Machine-learning estimates, not calculations

According to ML-estimated r²SCAN+rVV10, cubic LuRh2(100) on rhombohedral LaAlO3(10-14) (remark: this method failed a lab check: work of separation) has an interface separation energy of 1.96 J/m2.
At the ML-estimated r²SCAN+rVV10 level, Au(001) deposited on La2O3(0001) (remark: this method failed a lab check: a work of adhesion's change between two substrates) shows a work of interfacial separation per unit area of 0.87 J/m2.